Calculated results with some random noise added

The C_O-Cu_i pair in alpha-quartz SiO2 was studied in approximate HSE06 (remark: C_O–Cu_i(+3) may not be converged; the host may rearrange around C_O–Cu_i(+3)), where its charge transition level (+3/+2) below the conduction band minimum equals 7.71 eV. Within approximate HSE06, a N_O substitution in hafnon, HfSiO4 is found to have a depth of the 0/-1 level below the CBM of 4.78 eV.